{"formula": "orthorhombic CuTiS3", "sg": "Pnma, #62", "xc": "ML-HSE06", "estimated band gap [eV]": 0.00}
{"formula": "teschemacherite (NH4HCO3)", "xc": "ML-HSE06", "estimated band gap [eV]": 6.99}